Output of a DFT surrogate for real and hypothetical materials.

Crystal	Symmetry	Theory	Poisson coefficient
MnFe2PH2Os2	Pm	ML-r2SCAN meta-GGA	0.282
CaAc4B2C15	Pmma	ML-r2SCAN meta-GGA	0.272
Ta2Cr2GeMo6Cl6O7	P-1	ML-r2SCAN+rVV10	0.291
BaSm2ZnO5	Immm	ML-r2SCAN+U	0.294
ZrNbAu	P4/nmm	ML-r2SCAN meta-GGA	0.349
C10H18Br2NiO8	P21/c	ML-r2SCAN+rVV10	0.277
Al(SO4)F	C2/c	ML-r2SCAN+U	0.228
CuScSeS	P3m1	ML-r2SCAN+rVV10	0.305